- trigonal RaRhO3 (space group P-3): ML-r2SCAN incompressibility 87 GPa
- rhombohedral Bi2TeSe2 (space group R-3m): ML-r2SCAN incompressibility 23.4 GPa
- orthorhombic Ga6Pb6Se5O10 (space group Fmmm): ML-r2SCAN incompressibility 57 GPa
- orthorhombic Zn6In2PdRh3 (space group Cmmm): ML-r2SCAN incompressibility 139 GPa
- BaCu3Ag6Mo8W6O42 (space group P-4m2): ML-r2SCAN incompressibility 204 GPa
- triclinic Mg5Zn8 (space group P-1): ML-LDA incompressibility 71 GPa
- trigonal Ba2Mg4SbAs3 (space group P-3m1): ML-r2SCAN+rVV10 incompressibility 47.7 GPa
- KNbSe2 (space group P21/m): ML-r2SCAN+rVV10 incompressibility 58 GPa
- Sc4HfN5 (space group I4/m): ML-r2SCAN incompressibility 228 GPa
- cubic Zr4Pd12Au (space group Im-3m): ML-r2SCAN incompressibility 181 GPa
- hexagonal LaPd2Si3 (space group P6/mmm): ML-PBEsol incompressibility 135 GPa
- hexagonal Ta3NbN6 (space group P6_3/mcm): ML-r2SCAN+rVV10 incompressibility 280 GPa
- orthorhombic Sr15Ca5Cu2Ir3 (space group Cmcm): ML-r2SCAN incompressibility 18.1 GPa
- orthorhombic CeRhTe (space group Pnma): ML-r2SCAN+rVV10 incompressibility 93 GPa
- tetragonal Co9Ni4PtRh (space group P4/m): ML-r2SCAN incompressibility 218 GPa
- monoclinic Hf3Zr2Zn3Ga3 (space group C2/m): ML-r2SCAN incompressibility 124 GPa
- Zn3In12CuS16 (space group R3c): ML-r2SCAN incompressibility 50.2 GPa
- MgScPdPt (space group Pmn21): ML-r2SCAN+rVV10 incompressibility 125 GPa
- triclinic Mg3Nb3In15Si2Ni4 (space group P1): ML-r2SCAN incompressibility 80 GPa
- tetragonal InIrO4 (space group I4_1md): ML-r2SCAN incompressibility 207 GPa
- monoclinic BaCo2GeO6 (space group C2/m): ML-r2SCAN+U incompressibility 113 GPa
- rhombohedral HgPuBr6 (space group R-3): ML-r2SCAN+rVV10 incompressibility 16.8 GPa
- tetragonal Ru2B (space group I4/mcm): ML-r2SCAN incompressibility 328 GPa
- Mg2FeCrO6 (space group P1): ML-r2SCAN+U incompressibility 176 GPa